README: all listed values are machine-learned estimates of what the stated method would give and should not be cited as calculations or measurements. Some random noise has been added.

The predicted binding energy (positive if they attract) (between neutral defects) for an Y substitutional on Ge paired with an O substitutional on Si in zincblende SiGe (alloy with ordered site occupancy), using ML-hybrid DFT (HSE06), is 3.82 eV.
In the ML-hybrid DFT (HSE06) description of an interstitial F atom held at the vacancy-centred Se4V cluster in diamond cubic Si (Fd-3m), the trapping energy (energy released when the neutral cluster binds one more neutral interstitial) is about 1.7 eV.
For the Eb for neutral defects (energy cost of separating the pair) of the Nb_Ge–O_i complex in diamond-cubic Ge, ML-hybrid DFT (HSE06) yields about 1.9 eV.
Going by ML-hybrid DFT (HSE06), the binding energy (positive if they attract) (between neutral defects) for the palladium–nickel complex (Pd_i–Ni_i) in Si (silicon) should be 1.1 eV.
Entry for interstitial Al trapped by a dopant-vacancy complex of composition B4V in diamond cubic Si (Fd-3m): ML-hybrid DFT (HSE06) interstitial trapping energy (energy before capture minus energy after, neutral charge states throughout) = 5.1 eV.
